Rough figures, taken from calculations and perturbed at random

wurtzite GaN, complex of a single B atom replacing Ga and a single N interstitial at nearest-neighbour separation by approximate HSE06 → transition level above valence band (+3/+2) -0.16 eV
HfO2 in P21/c, K interstitial [+1], monoclinic by approximate r2SCAN → hopping barrier for long-range diffusion (along [0 1 0]) 1.79 eV